ML-DFT-r2SCAN predicts that Nb$_3$Co$_8$Ir (space group P3m1, trigonal) has a plasma frequency ω$_p$ of 2.21 eV.

ML-DFT-r2SCAN predicts that Be3Ta on amorphous Al2O3 with 7 O/nm² between them (remark: a learned potential made the glass) has a W$_{sep}$ (unrelaxed) of 2.14 J/m^2.

ML-RPBE gives the (112) facet of Tb$_3$Ag$_3$Ga$_8$ (space group Immm, orthorhombic) an E$_{ads}$(C) from RPBE of 2.90 eV.

ML-r²SCAN with HSE06 band edges gives Rh2Si on GaN(0001) (remark: this method failed a lab check) an n-type barrier height of 1.22 eV.